{"compound": "Mn4Co4Rh4SnGe3", "space_group": "P-43m", "system": "neutral Co vacancy", "method": "ML-r2SCAN meta-GGA", "vacancy-induced Δμ_tot [μ_B]": -2.509}
{"compound": "As2 K2 Si7", "space_group": "C2/c, No. 15", "method": "ML-r²SCAN+SOC", "SOC-induced valence-band spin splitting [meV]": 0.00}